compound & space group & method & predicted band gap [eV] \\
\hline
Mg2InGa2AlS8 & P-4 & ML-HSE06+D3 & 3.59 \\